Provenance: each value below was estimated by a machine-learned model emulating the named method, and none was calculated or measured. Some random noise has been added.

Checked the ML-predicted HSE06 incremental interstitial binding energy for an interstitial C atom attached to the ZnV complex in silicon (remark: all defects neutral) and got about 5.0 eV.
Checked the ML-predicted r2SCAN segregation energy (negative when the best interface site is more stable than a site inside the semiconductor) for the Be_Ge substitutional defect located at the Ge(110)/HfGe boundary (remark: an idealized interface) and got -0.4 eV.
The ML-predicted HSE06 number for the pair binding energy (energy of the isolated neutral defects minus that of the neutral pair) of CeO2 with an interstitial Cu atom sitting right next to an extra Ru atom between lattice sites is 0.45 eV.
The ML-predicted r2SCAN number for the relaxed separation work of Ag(001) in contact with SiO2(0001) (quartz structure) across an interface containing Mn impurities at 9.7e14 cm⁻² (remark: not checked against measurements) is about 0.0 J/m².
For the interfacial work of separation of the Mg(0001)/V-ended V3Si(001) (A15 structure) boundary decorated with 8.3e14 atoms/cm² of Cl (remark: not checked against measurements), ML-predicted r2SCAN yields 0.7 J/m2.
Q: What is the ML-predicted HSE06 total binding energy for a complex of one vacancy and one Zn and one Mg on adjoining lattice sites in silicon (remark: all defects neutral)? A: 4.37 eV.
